# Neural-network predictions for real and hypothetical materials (not calculations)

ML-r2SCAN+rVV10 predicts that a neutral S vacancy in CaYCuS3 (space group P-1) (S-rich) has an energy of formation with atoms fixed at their unrelaxed positions of 4.44 eV.

ML-r2SCAN predicts that a neutral europium vacancy (V_Eu) in EuHgSn (space group P6_3mc, #186) (Eu-rich chemical potentials) has an energy of formation with atoms fixed at their unrelaxed positions of 2.52 eV.

ML-r2SCAN predicts that a neutral tellurium vacancy (V_Te) in lithium indium ditelluride (LiInTe2) (space group R-3m, #166) (Te-rich chemical potentials) has an energy of formation with atoms fixed at their unrelaxed positions of 2.06 eV.

ML-r2SCAN predicts that a neutral iron vacancy (V_Fe) in FeLiSb (space group P4/nmm, #129) (Fe-rich chemical potentials) has an energy of formation with atoms fixed at their unrelaxed positions of 0.57 eV.

ML-r2SCAN predicts that a neutral gallium vacancy (V_Ga) in TiGa (space group Pnma, #62) (Ga-rich chemical potentials) has an energy of formation with atoms fixed at their unrelaxed positions of 2.84 eV.

ML-r2SCAN gives a neutral titanium vacancy (V_Ti) in Ba2Mg24Ti2Zn3Ag8 (space group R-3m, #166) (Ti-rich chemical potentials) an energy of formation with atoms fixed at their unrelaxed positions of 1.31 eV.

ML-r2SCAN gives a neutral oxygen vacancy (V_O) in Al2RuO6 (space group Pnma, #62) (O-rich chemical potentials) an energy of formation with atoms fixed at their unrelaxed positions of 2.80 eV.

ML-r2SCAN predicts that a neutral lead vacancy (V_Pb) in LaUPdPb (space group F-43m, #216) (Pb-rich chemical potentials) has an energy of formation with atoms fixed at their unrelaxed positions of 2.46 eV.